To the reader: each result here is what a machine-learned model estimates the named functional would give, not a calculation or measurement. Some random noise has been added.

We report the ML-HSE06 binding energy of the added interstitial for the defect in germanium made by adding an interstitial Co atom to a cluster of two Sb substituted next to a vacancy (remark: all defects neutral) as 2.92 eV.
Our ML-HSE06 estimate of the sequential binding energy (energy with which the preformed neutral cluster holds one further neutral interstitial) for an interstitial Ag atom bound to a vacancy whose nearest neighbours include four As in silicon is 2.9 eV.
ML-HSE06 stepwise interstitial binding energy for Pt at an interstitial site added to a vacancy whose nearest neighbours include four C in silicon (remark: all defects neutral): 1.5 eV.
ML-r2SCAN+rVV10 puts the interfacial work of separation (both surfaces relaxed, impurity retained by the one that binds it more strongly) for the In(101)/corundum-type Al2O3(0001) boundary decorated with 1/2 ML of Cl (remark: this method failed a lab check: a work of adhesion's change between two substrates) at 1.3 J/m2.
For a system consisting of the first-neighbour pair formed by substitutional B on the Si site and Hf at an interstitial site in Si, the ML-HSE06 pairing energy (isolated neutral defects minus neutral pair, positive if bound) is 1.7 eV.
In ML-r2SCAN+rVV10, the relaxed work of separation (impurity left on the energetically preferred surface) associated with the Sb(0001)/B-ended aluminium diboride-type ZrB2(0001) interface after the addition of 8.7 atoms of F per square nanometre (remark: this method has passed no lab check, and failed one on pairs that react) is about 0.8 J/m2.
The relaxed work of adhesion for Ni(001) on X2 oxyorthosilicate-type Y2SiO5(001) with an amount of Zr equivalent to 3/4 ML trapped beneath the film (remark: this method failed a lab check: a work of adhesion's change between two substrates), according to ML-r2SCAN+rVV10, is about 2.0 J/m2.
The table lists the ML-HSE06 pair binding energy for the first-neighbour pair formed by the O adatom and substitutional Se on the Mo site in monolayer MoTe2 (remark: all defects neutral) as 0.46 eV.
For a pair of adjacent defects in monolayer WSe2 comprising P occupying one Se site and the Ru_W substitutional defect, the ML-HSE06 neutral binding energy (referenced to the two isolated neutral defects, positive if pairing is favoured) is 1.24 eV.
The ML-HSE06 association energy (energy released on pairing, with all species neutral) for a single P atom replacing Si adjacent to a single Na atom replacing Ge in SiGe, ordered as zinc blende (the real alloy is random) is 2.5 eV.
Using ML-HSE06, we find that the neutral-interstitial binding energy for a single Mn interstitial bound to a monovacancy with four Te substituted in its first shell in Si is about 0.4 eV.
Our ML-HSE06 estimate of the neutral-pair binding energy for substitutional Cd on the C site next to a single vanadium atom replacing C in diamond is 5.44 eV.
ML-r2SCAN | the Sb(0001)/LaPO4(010) (monazite structure) boundary decorated with 9.3 atoms/nm² of Cl (remark: not checked against measurements) | relaxed interfacial work of separation | about 0.0 J/m2
